-- ML-estimated atomic volume of CdN3O3RbS3 (P21/c) is 17.5 Å³/atom
In PdPt2.94Ir0.06, ML-estimated atomic volume is 14.85 Å³.
Right, the ML-estimated average volume per atom of TlPtCl6 is 24.3 Å³/atom.
Here, LaCsO2 has an ML-estimated volume per atom of 21 Å³ per atom.
CeMg3K3Ga3As7 sample notes — ML-estimated atomic volume should be 25.6 Å³.
If I recall correctly, FeC2S2N2Cl2F2 has an ML-estimated atomic volume of 18.7 Å³ per atom.
Datasheet — Rb3Y4Sb3P4S22
ML-estimated atomic volume ........ 24.6 Å³
Reminder to self: ML-estimated mean atomic volume of Cs6InSb3 = 46 Å³.
AgHg2VO5 has a room-temperature ML-estimated volume per atom of 14.44 Å³.